At the ML-r2SCAN+rVV10 shifted to the HSE06 gap level, Tl2PbThSe4 [P2/m] shows an estimated onset energy in excess of the band gap E_g of 0.668 eV.
According to ML-r2SCAN+rVV10 shifted to the HSE06 gap, BaNd2S4 [Pnma] (remark: 4f levels left out) has an estimated onset energy in excess of the band gap E_g of 0.647 eV.
At the ML-r2SCAN shifted to the HSE06 gap level, In2Ge2RhF17 [Cmcm] shows an estimated onset energy in excess of the band gap E_g of 0.458 eV.
According to ML-r2SCAN shifted to the HSE06 gap, Th3Sc2S3I2O17 [P-4m2] has an estimated onset energy in excess of the band gap E_g of 0.417 eV.
At the ML-r2SCAN shifted to the HSE06 gap level, KLiGdF5 [P2_1/c] shows an estimated onset energy in excess of the band gap E_g of 0.083 eV.
According to ML-r2SCAN+rVV10 shifted to the HSE06 gap, Pb5GeBr12 [C2/m] has an estimated onset energy in excess of the band gap E_g of 0.417 eV.
According to ML-r2SCAN+rVV10 shifted to the HSE06 gap, Ba3Po2Se [Immm] has an estimated onset energy in excess of the band gap E_g of 0.274 eV.
According to ML-r2SCAN shifted to the HSE06 gap, Sc2CuGdO6 [R-3] has an estimated onset energy in excess of the band gap E_g of 0.113 eV.
According to ML-r2SCAN+U shifted to the HSE06 gap, TaPO4 [P2/c] has an estimated onset energy in excess of the band gap E_g of 0.167 eV.
At the ML-r2SCAN shifted to the HSE06 gap level, Ca2MnCrH5NCl [P21/c] shows an estimated onset energy in excess of the band gap E_g of 0.091 eV.
According to ML-r2SCAN shifted to the HSE06 gap, La3AgAs2Os2O15 [P3] has an estimated onset energy in excess of the band gap E_g of 0.052 eV.
At the ML-r2SCAN+rVV10 shifted to the HSE06 gap level, C4H7N3O5S [Cc] shows an estimated onset energy in excess of the band gap E_g of 0.032 eV.
According to ML-r2SCAN+U shifted to the HSE06 gap, CaYGa2BiPbF12 [P-1] has an estimated onset energy in excess of the band gap E_g of 0.128 eV.
According to ML-r2SCAN shifted to the HSE06 gap, Cs5PaO5 [C2/c] has an estimated onset energy in excess of the band gap E_g of 0.704 eV.
According to ML-r2SCAN shifted to the HSE06 gap, Na2Np2(AsO4)F7 [P2_1/c] has an estimated onset energy in excess of the band gap E_g of 0.074 eV.
According to ML-r2SCAN+rVV10 shifted to the HSE06 gap, CsNaCdBr4 [Pmc2_1] has an estimated onset energy in excess of the band gap E_g of 0.163 eV.